These calculated values have been blurred a little, so none is exact

Compound & Symmetry & System & Theory & Remark & Result \\
\hline
monoclinic HfO2 & - & W on the Hf sublattice and substitutional Si on the Hf site side by side & approximate HSE06 & - & Fermi-level-dependent binding energy at the host's own trapped hole's level 0.39 eV \\
3C-SiC & F-43m & boron on the silicon site paired with oxygen in place of one carbon atom & approximate HSE06 & - & binding energy in the neutral charge state 3.78 eV \\
silicon & - & Zn on Si's site next to a vacancy of Si & approximate HSE06 & - & binding energy associated with Zn_Si(-1) + v_Si(0) → Zn_Si–v_Si(-1) 2.43 eV \\
zinc-blende AlAs & F-43m & complex of carbon replacing an arsenic atom and a vacant aluminum site & approximate HSE06 & C_As–v_Al can rearrange into a lower defect; v_Al can rearrange into a lower defect & association energy for C_As(-1) + v_Al(0) → C_As–v_Al(-1) -0.03 eV \\
α-quartz SiO2 & - & C-on-Si substitution immediately neighbouring the F_i defect & approximate HSE06 & C_Si–F_i can rearrange into a lower defect; F_i can rearrange into a lower defect & binding energy (attraction positive) for C_Si(0) + F_i(-1) + e⁻ → C_Si–F_i(-2) -0.62 eV \\
HfZrO4 & Pc & nearest-neighbor pair of an extra, interstitial hydrogen atom and a tantalum atom occupying a hafnium site, an ordered alloy & approximate HSE06 & - & neutral complex dissociation energy 2.21 eV \\
wurtzite AlN & P63mc & Ga on Al's site next to Si on Al's site & approximate HSE06 & - & binding energy (attraction positive) for Ga_Al(0) + Si_Al(+1) → Ga_Al–Si_Al(+1) -0.03 eV \\
zinc-blende SiGe & - & B on Ge's site next to interstitial F, an ordered alloy & approximate HSE06 & B_Ge–F_i(0) can rearrange into a lower defect; B_Ge–F_i can rearrange into a lower defect; F_i can rearrange into a lower defect & binding energy of the neutral pair 1.21 eV \\
CuAu-I ordered InGaAs2 & P-4m2 & nearest-neighbor pair of a Si_In substitution and substitutional Si on the In sublattice, an ordered alloy & approximate HSE06 & - & neutral complex dissociation energy -0.38 eV \\
β-Si3N4 & - & P occupying one Si site and the O interstitial on neighbouring sites & approximate HSE06 & - & defect-pair binding energy for P_Si(+1) + O_i(0) → P_Si–O_i(+1) -0.32 eV \\
β-Ga2O3 & - & C-on-O substitution with Ca at a site normally held by Ga as its nearest neighbour & approximate HSE06 & - & binding energy of the pair in charge state 0 0.52 eV \\
α-Al2O3 & - & Ti on Al's site next to Zr on Al's site & approximate HSE06 & - & stabilization energy of the pair in Ti_Al(0) + Zr_Al(0) → Ti_Al–Zr_Al(0) 0.91 eV \\
rock-salt MgO & - & complex of substitutional Al on the Mg sublattice and B replacing a Mg atom & approximate HSE06 & Al_Mg–B_Mg can rearrange into a lower defect & complex binding energy with E_F at mid-gap 0.15 eV \\
diamond-cubic Ge & Fd-3m & Sb on Ge's site next to Si on Ge's site & approximate HSE06 & - & binding energy associated with Sb_Ge(+1) + Si_Ge(0) → Sb_Ge–Si_Ge(+1) -0.05 eV \\
cubic GaP & - & nearest-neighbor pair of a vacant P site and Zn replacing a Ga atom & approximate HSE06 & v_P can rearrange into a lower defect & binding energy, neutral complex from neutral partners 1.39 eV \\
zinc-blende GaAs & - & nearest-neighbor pair of N at an As site and an As atom occupying a Ga site & approximate HSE06 & - & equilibrium binding energy at mid-gap 1.04 eV \\
crystalline InGaZnO4, with Ga and Zn ordered in rows & - & Li occupying one Zn site with the Li-on-Zn substitution as its nearest neighbour & approximate HSE06 & the host may rearrange around Li_Zn–Li_Zn(+1); a lower state of Li_Zn–Li_Zn(+1) may be missing & binding energy (positive if they attract) (Li_Zn(0) + Li_Zn(+1) → Li_Zn–Li_Zn(+1)) 0.67 eV \\
bixbyite Y2O3 & - & vacancy left by a missing O atom directly beside a single N atom replacing O & approximate HSE06 & - & binding energy of the complex formed via N_O(0) + v_O(+2) → N_O–v_O(+2) -0.08 eV \\
quartz-type GeO2 & - & hafnium atom occupying a germanium site paired with hafnium on the germanium site & approximate HSE06 & - & binding energy when E_F lies at the host's own trapped hole's level 0.27 eV \\
zinc-blende ZnTe & - & Cl on Te's site next to a vacancy of Te & approximate HSE06 & v_Te can rearrange into a lower defect & binding energy (positive if they attract) (Cl_Te(+1) + v_Te(+2) → Cl_Te–v_Te(+3)) -0.45 eV \\